Machine-learning estimates, not calculations

monoclinic hafnium oxide, W–Li complex (W<sub>Hf</sub>–Li<sub>i</sub>); ML-predicted DFT-HSE06 (remark: shallow levels aren't counted); (3+/2+) charge transition level above the VBM 2.63 eV
diamond cubic silicon, S–Sc complex (S<sub>Si</sub>–Sc<sub>Si</sub>); ML-DFT-HSE06 (remark: shallow levels aren't counted); (+/0) charge transition level above the VBM 0.92 eV
alpha-quartz silica [P3<sub>2</sub>21, no. 154], Se–Fe complex (Se<sub>O</sub>–Fe<sub>i</sub>); ML-estimated DFT-HSE06 (remark: shallow levels aren't counted); (2+/+) charge transition level above the VBM 1.68 eV
wurtzite gallium nitride [P6<sub>3</sub>mc, no. 186], Be–Fe complex (Be<sub>i</sub>–Fe<sub>i</sub>); ML-DFT-HSE06 (remark: shallow levels aren't counted); (+/0) charge transition level above the VBM 3.12 eV
beta-gallium oxide [C2/m, no. 12], C–H complex (C<sub>i</sub>–H<sub>i</sub>); ML-estimated DFT-HSE06 (remark: shallow levels aren't counted); (2+/+) charge transition level above the VBM 2.47 eV
4H-silicon carbide, Al–F complex (Al<sub>Si</sub>–F<sub>i</sub>); ML-estimated DFT-HSE06 (remark: shallow levels aren't counted); (0/2-) charge transition level above the VBM 1.59 eV